These calculated values have been blurred a little, so none is exact

We ran approximate HSE06 on Al on Ge's site next to N on O's site in α-quartz GeO2 (P3121) and found that its (0/+) CTL above the VBM is 2.88 eV.

When the Ti–vacancy complex (Ti_Si–v_Si) in 4H-silicon carbide (P6_3mc, no. 186) is calculated with approximate HSE06 (remark: Ti_Si–v_Si(-4) may not be converged; Ti_Si–v_Si can rearrange into a lower defect), the (4-/3-) CTL above the VBM is 2.92 eV.

We ran approximate HSE06 on the N–H complex (N_O–H_i) in wurtzite zinc oxide (P6_3mc, no. 186) and found that its (0/+) CTL above the VBM is 0.5 eV.

When B on Ge's site next to a vacancy of Si in zinc-blende SiGe (F-43m) (an ordered alloy) is calculated with approximate HSE06 (remark: at or just beyond a band edge in HSE06), the (3-/2-) CTL above the VBM is 1.35 eV.

When the vacancy–H complex (v_O–H_i) in bixbyite yttrium oxide is calculated with approximate HSE06 (remark: the atom fills the vacancy), the (+/3+) CTL above the VBM is 2.15 eV.

When the Hf–La complex (Hf_Al–La_Al) in sapphire (alumina) is calculated with approximate HSE06, the (-/0) CTL above the VBM is 6.8 eV.

When Ga on Zr's site next to interstitial F in monoclinic ZrO2 (P21/c) is calculated with approximate HSE06 (remark: Ga_Zr–F_i(+1) can rearrange into a lower defect; a lower state of Ga_Zr–F_i(+1) may be missing), the (0/+) CTL above the VBM is -0.08 eV.

We ran approximate HSE06 on C on O's site next to a vacancy of O in monoclinic HfO2 (P21/c) and found that its (0/4+) CTL above the VBM is 2.3 eV.

When the C–Zn complex (C_O–Zn_Ga) in β-gallium oxide is calculated with approximate HSE06, the (0/3+) CTL above the VBM is 2.84 eV.

When the Li–Be complex (Li_Ga–Be_i) in wurtzite gallium nitride is calculated with approximate HSE06 (remark: Li_Ga–Be_i(0) can rearrange into a lower defect; Li_Ga–Be_i(0) is lower with its parts further apart; Li_Ga–Be_i can rearrange into a lower defect), the (0/+) CTL above the VBM is 0.52 eV.

When Se on Si's site next to interstitial H in diamond cubic Si (Fd-3m) is calculated with approximate HSE06, the (0/+) CTL above the VBM is 1.09 eV.

We ran approximate HSE06 on Be on Al's site next to a vacancy of N in wurtzite AlN (P63mc) (remark: at or just beyond a band edge in HSE06) and found that its (2-/-) CTL above the VBM is 5.71 eV.

We ran approximate HSE06 on Si-site Mg in α-quartz silica (P3_221, no. 154) (remark: the host may rearrange around Mg_Si(+1); a lower state of Mg_Si(+1) may be missing; the host may rearrange around Mg_Si(0)) and found that its (0/+) CTL above the VBM is 1.86 eV.